Estimates for ideal, clean interfaces

CaCu5-type ThIr<sub>5</sub>(0001) on cubic HoTl(100) by ML-r²SCAN+rVV10 => work of separation 4.81 J/m²
Pm-3m Cu3Au(111) on Fm-3m Pd(111) by ML-r²SCAN+rVV10 => work of separation 3.84 J/m²
B3 BeTe(100) on cation-ordered rock-salt Li<sub>3</sub>NbO<sub>4</sub>(100) by ML-r²SCAN+rVV10 => work of separation 1.07 J/m²
CsCl-type VTc(110) on hexagonal LiO(11-20) by ML-r²SCAN+rVV10 (remark: this method failed a lab check: work of separation) => work of separation 5.59 J/m²
orthorhombic CsCuO(110) on tetragonal CsAgO(101) by ML-r²SCAN+rVV10 => work of separation 0.51 J/m²
I4/mmm MoSi2(101) on I-4 Ni3P(110) by ML-r²SCAN+rVV10 => work of separation 3.33 J/m²
Fm-3m DyH2(111) on P63/mmc Be(0001) by ML-r²SCAN+rVV10 => work of separation 2.11 J/m²
MgCu2-type ZrW<sub>2</sub>(110) on orthorhombic Zr<sub>2</sub>Se(100) by ML-r²SCAN+rVV10 => work of separation 2.81 J/m²
tetragonal YSi<sub>2</sub>(001) on body-centered cubic Ta(100) by ML-r²SCAN+rVV10 => work of separation 4.4 J/m²
P4/nmm ZrSiS(001) on R-3m Y2C(0001) by ML-r²SCAN+rVV10 => work of separation 2.24 J/m²
I-42d SiO2(001) on Fm-3m HoN(100) by ML-r²SCAN+rVV10 => work of separation 2.81 J/m²
I4/mmm In(001) on I4/mmm TiAl3(112) by ML-r²SCAN+rVV10 => work of separation 1.66 J/m²
tetragonal BaTe<sub>3</sub>(101) on cubic CdTe(111)A by ML-r²SCAN+rVV10 => work of separation 0.43 J/m²
Fm-3m TaN(100) on P6/mmm Li3N(11-20) by ML-r²SCAN+rVV10 (remark: this method failed a lab check: work of separation) => work of separation 2.37 J/m²
tetragonal ZnCN<sub>2</sub>(110) on trigonal Mg<sub>3</sub>Nb<sub>6</sub>O<sub>11</sub>(0001) by ML-r²SCAN+rVV10 => work of separation 1.25 J/m²
rhombohedral LiPb(11-20) on cubic LuNiSb(110) by ML-r²SCAN+rVV10 (remark: this method failed a lab check: work of separation) => work of separation 1.45 J/m²
γ-Ni(111) on monoclinic BiO<sub>2</sub>(11-1) by ML-r²SCAN+rVV10 (remark: this method failed a lab check: work of separation) => work of separation 2.31 J/m²
cubic SrS(100) on anti-Ruddlesden-Popper Na<sub>4</sub>OI<sub>2</sub>(001) by ML-r²SCAN+rVV10 => work of separation 0.22 J/m²
Im-3m V(100) on R-3m KLuS2(10-14) by ML-r²SCAN+rVV10 (remark: this method failed a lab check: work of separation) => work of separation 1.05 J/m²
cubic Nb<sub>3</sub>Ge(100) on γ-Ni(100) by ML-r²SCAN+rVV10 => work of separation 4.08 J/m²
tetragonal HfH<sub>2</sub>(101) on pyroxene-type BiGaO<sub>3</sub>(010) by ML-r²SCAN+rVV10 (remark: this method failed a lab check: work of separation) => work of separation 0.34 J/m²
hexagonal Zn(0001) on cubic InSb(111)A by ML-r²SCAN+rVV10 (remark: this method failed a lab check: work of separation) => work of separation 0.7 J/m²
P4/mmm TiAl(001) on I41/amd ThCl4(101) by ML-r²SCAN+rVV10 (remark: this method failed a lab check: work of separation) => work of separation 1.18 J/m²
TiAl(101) on N-ended TaN(11−21) (ε-TaN structure) by ML-r²SCAN+rVV10 (remark: this method has passed no lab check, and failed one on pairs that react) => work of separation 3.46 J/m²
V(110) on top of Bi<sub>2</sub>O<sub>3</sub>(−101) by ML-r²SCAN+rVV10 (remark: this method failed a lab check: a work of adhesion's change between two substrates) => work of separation 3.16 J/m²
β-BaO<sub>2</sub>H<sub>2</sub>(001) on orthorhombic YCuS<sub>2</sub>(001) by ML-r²SCAN+rVV10 => work of separation 0.58 J/m²
cubic AuZn(110) on hexagonal K<sub>3</sub>Bi(10-10) by ML-r²SCAN+rVV10 (remark: this method failed a lab check: work of separation) => work of separation 0.8 J/m²
orthorhombic BaPd(010) on rhombohedral CuAlO<sub>2</sub>(01-12) by ML-r²SCAN+rVV10 (remark: this method failed a lab check: work of separation) => work of separation 0.77 J/m²
hexagonal Ru(0001) on cubic ZrN(100) by ML-r²SCAN+rVV10 => work of separation 3.15 J/m²
AgMg(110) on top of V<sub>2</sub>C(110) by ML-r²SCAN+rVV10 (remark: this method has passed no lab check, and failed one on pairs that react) => work of separation 2.63 J/m²
F-43m ScPtSb(110) on Fm-3m Mg2Si(110) by ML-r²SCAN+rVV10 => work of separation 2.1 J/m²
cubic YIr<sub>2</sub>(100) on MAX-phase Ti<sub>2</sub>GaN(0001) by ML-r²SCAN+rVV10 => work of separation 4.92 J/m²